Formula & Symmetry & Theory & Remark & Result \\
\hline
crystalline Be3W on amorphous Al2O3 & - & ML-r²SCAN & a learned potential made the glass; this method failed a lab check & effective workfunction Φ_eff 4.12 eV \\
VMnSi & P-62m & ML-r2SCAN, quasi-harmonic to first order & - & r2SCAN-calculated average linear thermal expansivity at room temperature 9.9 ppm/°C \\